Estimated by a model fitted to DFT

When Hf_Ga–Se_O in beta-gallium oxide (C2/m, monoclinic) is calculated with ML-predicted HSE06, the binding energy (positive if they attract) (Fermi level at mid-gap) is -0.4 eV.
When Be on Al's site next to Hf on Al's site in theta-Al2O3 (C2/m) is calculated with ML-predicted HSE06, the binding energy (positive if they attract) (between neutral defects) is 5.31 eV.
We ran estimated HSE06 on W_Ge–Cl_i in quartz-type germanium dioxide and found that its binding energy (positive if they attract) (Fermi level at mid-gap) is 0.99 eV.
When I_S–Y_W in 2H-tungsten disulfide (P6_3/mmc, hexagonal) is calculated with ML-estimated HSE06, the binding energy (positive if they attract) (between neutral defects) is 2.08 eV.
We ran ML-estimated HSE06 on As_In–Co_i in zinc-blende indium phosphide (F-43m, cubic) and found that its binding energy (positive if they attract) (between neutral defects) is 0.55 eV.
When C_O–Na_Hf in ordered Hf0.5Zr0.5O2 (Pc, monoclinic) (an ordered alloy) is calculated with surrogate HSE06, the binding energy (positive if they attract) (C_O(+6) + Na_Hf(-1) → C_O–Na_Hf(+5)) is 3.13 eV.
We ran ML-HSE06 on N_Ge–Ta_Ge in α-germanium and found that its binding energy (positive if they attract) (Fermi level at the valence band's top) is 0.69 eV.
When Cu_i–K_i in HfO2 (hafnium oxide) (Pca2_1, orthorhombic) is calculated with estimated HSE06, the binding energy (positive if they attract) (Fermi level at the host's own trapped hole's level) is -0.27 eV.
We ran estimated HSE06 on Lu_La–H_i in A-type lanthanum oxide and found that its binding energy (positive if they attract) (Fermi level at the conduction band's bottom) is -0.07 eV.
When Sb_Si–N_i in low quartz (silica) is calculated with estimated HSE06, the binding energy (positive if they attract) (Sb_Si(+1) + N_i(-1) → Sb_Si–N_i(0)) is 2.53 eV.
We ran surrogate HSE06 on N on As's site next to interstitial H in cubic BAs (F-43m) and found that its binding energy (positive if they attract) (N_As(0) + H_i(-1) → N_As–H_i(-1)) is 1.64 eV.
When S_As–N_i in zinc-blende gallium arsenide (F-43m, cubic) is calculated with ML-HSE06, the binding energy (positive if they attract) (between neutral defects) is 1.53 eV.
We ran estimated HSE06 on As on Ti's site next to a vacancy of Ti in tetragonal SrTiO3 (I4/mcm) and found that its binding energy (positive if they attract) (Fermi level at mid-gap) is 0.27 eV.
We ran estimated HSE06 on Va_Al–Fe_i in wurtzite aluminum nitride (P6_3mc, hexagonal) and found that its binding energy (positive if they attract) (Fermi level at the conduction band's bottom) is 1.39 eV.
When Si_La–Sr_Al in rhombohedral perovskite lanthanum aluminate is calculated with ML-predicted HSE06, the binding energy (positive if they attract) (Fermi level at the valence band's top) is 0.75 eV.
We ran ML-predicted HSE06 on Te_O–F_i in rock-salt magnesium oxide and found that its binding energy (positive if they attract) (Te_O(+2) + F_i(0) → Te_O–F_i(+2)) is 2.26 eV.